Estimates, from a fitted model

For each compound: ML-estimated total thermal conductivity [W/(m K)]; ML-estimated bulk modulus K [GPa]; ML-estimated shear modulus [GPa]; ML-estimated highest phonon frequency [cm-1]
CdH2S2 = 3.0 18.7 9.3 2700
TaAg3Se4 (Pmn21) = 0.77 22.4 9.4 260
CsAgS = 0.61 17.4 7.8 270
Na2Cd2Se3 = 1.0 30.9 14.3 220
Mg2Sn0.79Si0.21 = 3.8 44.5 35.9 250
SrFeBi2 = 5.4 43.1 25.4 180
Y2Ru12As7 = 9 193 86 320
Ca4Nd0.5Gd0.5B3O10 = 2.0 107 43.7 1300